Estimates for ideal, clean interfaces

Crystal & Functional & W_sep [J/m^2] \\
\hline
Pnma SrZrO3 (001) grown on R-3c TeO3 (01-12) & estimated r2SCAN+rVV10 & 2.84 \\